| crystal | symmetry | functional | estimated band gap Eg [eV] |
|---|---|---|---|
| In2Tc2Te7Au7O35 | P-1 | ML-HSE | 1.3 |
| Ga16Ag2As15I3 | P3m1 | ML-HSE | 0.7 |
| C2H6GaCl3Te | Pbcm | ML-HSE | 5.1 |
| SrMg(BiO3)F | P-6 | ML-HSE | 3.9 |